Rough figures, taken from calculations and perturbed at random.

For the association energy (positive means attraction) for V_O^{+2} + V_O^{+2} → (V_O-V_O)^{+4} of an oxygen divacancy in monoclinic zirconium oxide, approximate PBE0 yields -0.8 eV.
Within approximate r²SCAN, the association energy (positive means attraction) for B_Al^{0} + N_i^{+1} → (B_Al-N_i)^{+1} for a pair made of interstitial N and B on the Al site in aluminium nitride comes to about 1.14 eV.
For a pair made of Li on the Ga site and B on the Ga site in gallium mononitride, the association energy (positive means attraction) for B_Ga^{0} + Li_Ga^{-1} → (B_Ga-Li_Ga)^{-1} expected from approximate r²SCAN is about 0.09 eV.
The entry for a pair made of a Te substitutional and an In substitutional in elemental silicon records the approximate HSE06 association energy (positive means attraction) for p-type limit, E_F = E_v as 0.80 eV.
The approximate HSE06 association energy (positive means attraction) for S_C^{+2} + O_i^{0} → (S_C-O_i)^{+2} for S on C's site next to interstitial O in 4H-SiC (P63mc) (remark: S_C–O_i(+2) is lower with its parts further apart) is 0.05 eV.
With exchange and correlation described by approximate PBE0, the association energy (positive means attraction) for Ga_Sn^{-1} + N_O^{0} → (Ga_Sn-N_O)^{-1} for a pair made of N on the O site and Ga on the Sn site in rutile tin(IV) oxide is 0.07 eV.
The association energy (positive means attraction) for E_F = E_v + E_g/2 that approximate HSE06 assigns to C on O's site next to Si on Hf's site in HfO2 (Pca21) is about 2.86 eV.
Density functional theory with approximate r²SCAN puts the association energy (positive means attraction) for N_O^{+1} + N_O^{+1} → (N_O-N_O)^{+2} for a pair made of N on the O site and N on the O site in zircon-type hafnium(IV) silicate at 3.32 eV.
Approximate r²SCAN predicts the association energy (positive means attraction) for F_O^{-1} + F_O^{-1} → (F_O-F_O)^{-2} for a pair made of F on the O site and F on the O site in monoclinic hafnium zirconate (Pc, ordered mixed crystal) to be 0.85 eV.
The approximate HSE06 value of the association energy (positive means attraction) for n-type limit, E_F = E_c for a pair made of H at an interstitial site and H at an interstitial site in gallium monophosphide is about 0.80 eV.
For a pair made of a Hf monovacancy and F on the O site in tetragonal hafnium(IV) silicate (I4_1/amd) (remark: the host may rearrange around F_O–v_Hf(+1)), approximate PBE0 gives the association energy (positive means attraction) for F_O^{+1} + V_Hf^{0} → (F_O-V_Hf)^{+1} as 1.5 eV.
If you need the association energy (positive means attraction) for E_F = E_v + E_g/2 for a pair made of Ta on the Hf site and La on the Zr site in monoclinic hafnium zirconate (Pc, ordered mixed crystal), approximate HSE06 gives 0.2 eV.
The association energy (positive means attraction) for Mg_Zr^{-2} + V_O^{+2} → (Mg_Zr-V_O)^{0} for a pair made of an O monovacancy and Mg on the Zr site in monoclinic zirconium oxide (P2_1/c), according to approximate r²SCAN, is 2.03 eV.
